Machine-learning estimates, not calculations

Fm-3m TbN(100) on P-4m2 AlGaAs2(001) [zincblende (100)] by ML-estimated r2SCAN+rVV10 -> work of separation 1.2 J m⁻²
Pm-3m HfRu(110) on a Fm-3m ZrN(100) substrate by ML-estimated r2SCAN+rVV10 -> work of separation 2.9 J m⁻²
R-3m PdCoO2(01-12) on an Imma Zn2SnO4(010) [spinel (110)] substrate by ML-estimated r2SCAN+rVV10 (remark: this method failed a lab check: work of separation) -> work of separation 1.7 J m⁻²
Fm-3m YB12(100) on I4/mmm In(110) by ML-estimated r2SCAN+rVV10 -> work of separation 2 J m⁻²